Neural-network predictions for possibly hypothetical materials (not simulated directly):

hexagonal Sr2CaAg12Sb6 (P-6m2) by ML-DFT (r2SCAN) → bare plasma frequency ωpl 1.78 eV
GaAs1−xSbx (x = 0.4375)/ZnxMg1−xSe (x = 0.5) heterostructure, pseudomorphic on InP(001) by ML-HSE06 with spin–orbit coupling (remark: this method failed a lab check) → electron barrier from GaAs0.5625Sb0.4375 into Zn0.5Mg0.5Se 0.33 eV
As5Ga25Ge8Te62 glass by ML-DFT (r2SCAN) (remark: a learned potential made the glass) → εs 19.5
orthorhombic Cs2NaGdHF5(113) (Amm2) by ML-DFT (r2SCAN) → E_surf 0.34 J/m2
Nd2ZrTi3CuS10 (C2221) by ML-DFT (r2SCAN) → modulus of rigidity 39.7 GPa
monolayer SnSe2 on Cu(110) by ML-r2SCAN+rVV10 with HSE06 band edges (remark: this method failed a lab check) → φBn 0.22 eV
orthorhombic Sc2Hf2ZrSi3(011) (Cmcm) by ML-DFT (r2SCAN) → work function Φ 3.64 eV
triclinic CaMn15Zn8Se16S8 (P1) by ML-HSEsol → enthalpy of formation -1.01 eV/atom
monoclinic C21H15NI (Cm) by ML-r2SCAN+rVV10 → hole effective mass mh* 6.5 m0
tetragonal Ca3Sc9Zn8Bi16 (I4cm) by ML-r2SCAN+rVV10 → enthalpy of formation -0.56 eV/atom
rhombohedral InAlP2 (R3m), Ge replacing Al by ML-r2SCAN with HSE06 band edges (remark: further charges may be stable) → donor level (+1/0) above Ev 1.78 eV
Ba2LaPt (Pnma) by ML-DFT (r2SCAN) → bare plasma frequency ωpl 1.49 eV
MgO-HfO2-SiO2 glass (35 mol% HfO2 and 13 mol% SiO2, balance MgO) by ML-DFT (r2SCAN) (remark: a learned potential made the glass) → εs 12.8
hexagonal Ti (titanium) (P6_3/mmc), dilute limit of Sn doping by ML-DFT (r2SCAN) → solution energy E_sol (elemental solute reference) -1.10 eV
tetragonal Cr2Ge(001) (I4/mmm) by ML-DFT (r2SCAN) → COOH adsorption energy using the regularized-restored SCAN (r²SCAN) functional -1.11 eV
SiO2/HfO2 (amorphous, oxide dipole layer with Th/Eu = 75/25) by ML-DFT (r2SCAN) (remark: a learned potential made the glass; this method failed a lab check; the HfO2 is largely crystalline) → gate threshold voltage shift -0.401 V
monoclinic V2Sn3PtSe5S2 (C2/m) by ML-hybrid DFT (HSE06) → predicted VBM–CBM gap 0.27 eV
tetragonal TmAgSe2 (P-42_1m) by ML-r2SCAN and r2SCAN+rVV10 → electronic dielectric constant 7.89
SrO-SiO2-Al2O3 glass (44.3 mol% SiO2 and 3.1 mol% Al2O3, balance SrO) by ML-DFT (r2SCAN) (remark: a learned potential made the glass) → predicted electronic band gap taking tail states into account 4.18 eV
tetragonal FeSn3(116) (I4_1/acd) by ML-DFT (r2SCAN) → work function Φ 4.27 eV
tetragonal Ca2Mg2GeSi (P4mm), Rh replacing Ca by ML-r2SCAN with HSE06 band edges (remark: further charges may be stable) → acceptor level (0/-1) above Ev 0.11 eV
orthorhombic Mg4Se3S (Pmn2_1), N replacing Se by ML-r2SCAN+rVV10 with HSE06 band edges (remark: further charges may be stable) → acceptor level (0/-1) above Ev 0.92 eV
hexagonal Ru (ruthenium) (P6_3/mmc), dilute limit of Ge doping by ML-DFT (r2SCAN) → solution energy E_sol (elemental solute reference) 0.22 eV
Ir2Si/β-Ga2O3(001) stack by ML-r2SCAN with HSE06 band edges (remark: this method failed a lab check) → φBn 0.51 eV